Sc4PdN2 (Cmcm) | ML-r2SCAN | dielectric loss factor ε″ at 633 nm wavelength 8.1
ZnSb2O6 (P42/mnm), Ga(Zn), in the growth limit that most favours this defect | ML-r2SCAN with HSE06 band edges (remark: further charges may be stable) | defect formation energy of the +1 charge state for EF at the valence band edge -2.82 eV
ScAg2Cd (Fm-3m) | ML-r2SCAN | total magnetic moment per atom 0.000 Bohr magnetons per atom
MnRuGe2 (P6/mmm) | ML-r2SCAN | maximum atomic magnetic moment μ_max 3.42 μ_B
CsH2I3O9 (P1) | ML-r2SCAN | minimum lattice thermal conductivity κ_min 0.540 W/m·K
CuH3C4S2N3O2 (Pca21) | ML-r2SCAN+rVV10 | pressure coefficient of the band gap dE_g/dP -23 meV/GPa
SrCa2MgTe4 (Cmcm) | ML-r2SCAN+rVV10 shifted to the HSE06 gap | direct-transition absorption onset at α = 10 × 10⁴ cm⁻¹ 3.55 eV
CeMgTl (P-62m) | ML-r2SCAN | total magnetic moment per atom 0.001 Bohr magnetons per atom
BaZnTe2O7 (Ama2) | ML-HSE06, on the structure from r2SCAN+rVV10, of the electrons alone, at long wavelengths | birefringence magnitude 0.207
Sc2RuPt3As4 (P-4m2) | ML-r2SCAN | absorptive part of the interband relative permittivity at 5 eV 8.37
TiNi6Pd (Pmmn) | ML-r2SCAN | √⟨v_F²⟩ 2.34 ×10⁵ m/s
C18H18O5 (C2) | ML-r2SCAN+SOC | CB spin splitting 0.0 meV